Wherever a method is named below, the value is a machine-learned estimate of what it would give, not a calculation or measurement. Some random noise has been added.

Our ML-r2SCAN+rVV10 estimate of the relaxed work of separation (cost per unit area of detaching the film, with the impurity on the more favourable face) for Ni(111) on tetragonal zirconia-type ZrO$_{2}$(001) with O at 14.2 atoms per nm² trapped beneath the film (remark: this method failed a lab check: a work of adhesion's change between two substrates) is 0.9 J/m2.
Note that the ML-r2SCAN+rVV10 work of adhesion (energy per area to part the interface into relaxed surfaces, leaving the impurity where the energy is lower) for Pb(001) on NiSi(111) with 4.4e14 H atoms per square centimetre between them (remark: this method has passed no lab check, and failed one on pairs that react) is about 1.4 J/m2.
When Rh(111)/O-terminated PdCoO$_{2}$(0001) with S at a dose of 8.3e14 cm^-2 between film and substrate (remark: this method has passed no lab check, and failed one on pairs that react) is treated with ML-r2SCAN+rVV10, the relaxed work of adhesion is 0.73 J/m2.
Density functional theory with ML-r2SCAN+rVV10 puts the film-substrate work of separation (including relaxation, with the impurity remaining on the surface where it is more stable) for MgF$_{2}$(110) coated with Pb(111), with 5.1 atoms/nm² of S at the boundary (remark: this method failed a lab check: a work of adhesion's change between two substrates) at 0.36 J/m2.
For the interfacial work of separation (both surfaces relaxed, impurity retained by the one that binds it more strongly) for an overlayer of Cu(111) on baddeleyite-type ZrO$_{2}$($\bar{1}$11) with B at a coverage of 1.00 ML at the buried interface (remark: this method failed a lab check: a work of adhesion's change between two substrates), the ML-r2SCAN+rVV10 value is about 1.3 J/m2.
The table lists the ML-r2SCAN+rVV10 relaxed work of separation for the Ni(001)-on-YF$_{3}$(111) interface carrying Ti at a coverage of 0.89 ML (remark: this method failed a lab check: a work of adhesion's change between two substrates) as about 1.5 J/m2.
The work of adhesion (energy per area to part the interface into relaxed surfaces, leaving the impurity where the energy is lower) for the Co(0001)/Al-terminated Ti$_{2}$AlC(0001) stack with 4.1 atoms/nm² of B between the layers (remark: not checked against measurements), according to ML-r2SCAN, is about 4.29 J/m2.
System: Sn(100) bonded to Mo$_{2}$N(101) with 13.1 atoms/nm² of F in between (remark: this method has passed no lab check, and failed one on pairs that react); functional: ML-r2SCAN+rVV10; relaxed adhesion energy (work per area to split the interface, minimized over which surface keeps the impurity): 0.7 J/m2.
Q: What is the ML-r2SCAN relaxed work of separation (impurity left on the energetically preferred surface) for the Sb(0001)/CoSi$_{2}$(110) junction incorporating 12.5 atoms of S per square nanometre (remark: not checked against measurements)? A: about 0.16 J/m2.
The ML-r2SCAN+rVV10 result for the relaxed film-substrate work of separation of Cu(111) on B-terminated MgB$_{2}$(10$\bar{1}$4) with 8.7e14 H atoms per square centimetre trapped beneath the film (remark: this method has passed no lab check, and failed one on pairs that react) is 1.5 J/m2.
